Surrogate-model predictions

crystal	theory	remark	work of separation [J/m²]
Fm3̄m vanadium dihydride (111)/Pm3̄m LaPb₃(111) interface	ML-r2SCAN+rVV10	-	1.35
P6̄m2 tungsten carbide (112̄0)/Pm3̄m ScPt₃(111) interface	ML-r2SCAN+rVV10	-	4.84
Pnma nickel germanide (001)/I4₁md niobium arsenide (101) interface	ML-r2SCAN+rVV10	-	2.41
R3̄m KLaTe₂(0001)/Pnma BaCu₂S₂(001) interface	ML-r2SCAN+rVV10	-	0.74
I4/mmm titanium trialuminide (001)/Cmc2₁ potassium triselenide (010) interface	ML-r2SCAN+rVV10	this method failed a lab check: work of separation	2.31
P4₂/mnm iron(II) fluoride (001)/I4/mmm Ba₂ZrO₄(001) interface	ML-r2SCAN+rVV10	-	1.36
Pm3̄m ZrRu(100)/Pnma tin selenide (100) interface	ML-r2SCAN+rVV10	this method failed a lab check: work of separation	2.61
P42/mnm TaO2(101) on P6/mmm LaGa2(10-12)	ML-r2SCAN+rVV10	-	1.48
C2/m niobium diantimonide (101̄)/P4/mbm Hf₃Ge₂(100) interface	ML-r2SCAN+rVV10	-	2.05
P6̄m2 tungsten carbide (101̄0)/Fm3̄m triiron aluminide (110) interface	ML-r2SCAN+rVV10	-	5.09
Pm3̄m ruthenium aluminide (100)/I4̄2d magnesium silicon arsenide (001) interface	ML-r2SCAN+rVV10	this method failed a lab check: work of separation	4.35
I4/mmm Mn₂Au(110)/Fm3̄m aluminum(100) interface	ML-r2SCAN+rVV10	-	2.69
P2/c magnesium tungstate (010)/Cmc2₁ aluminum tetraoxycarbide (110) interface	ML-r2SCAN+rVV10	-	1.54
Fm3̄m lead telluride (100)/Pnma magnesium tetraboride (101) interface	ML-r2SCAN+rVV10	-	1.4
I4₁md tantalum phosphide (001)/I4/mmm K₂MgH₄(001) interface	ML-r2SCAN+rVV10	this method failed a lab check: work of separation	0.97
I41md NbAs(001) on Pm-3m Pd3Sn(100)	ML-r2SCAN+rVV10	-	3.82
Pbcn FeAl₃Si₂(100)/I4/mmm protactinium(101) interface	ML-r2SCAN+rVV10	-	3.3
Fm-3m TaC(100) on I4/mmm Ba2ZrS4(001)	ML-r2SCAN+rVV10	this method failed a lab check: work of separation	0.87
La(111) on MgWO4(010) (wolframite structure)	ML-r2SCAN+rVV10	this method failed a lab check: a work of adhesion's change between two substrates	1.25
I4/mmm WSi2(001) on I41/a ZrGeO4(001)	ML-r2SCAN+rVV10	this method failed a lab check: work of separation	2.14
P6̄m2 tungsten mononitride (0001)/Pm3̄n niobium-tin(110) interface	ML-r2SCAN+rVV10	-	5.89
P6₃/mmc Hf₃Al₃C₅(0001)/Im3̄m lithium(111) interface	ML-r2SCAN+rVV10	-	1.69
P4̄2₁c Pd₄Se(100)/Fm3̄m nickel(111) interface	ML-r2SCAN+rVV10	-	3.45
Fm-3m Ac(100) on F-43m ZnSe(100)	ML-r2SCAN+rVV10	this method failed a lab check: work of separation	2.18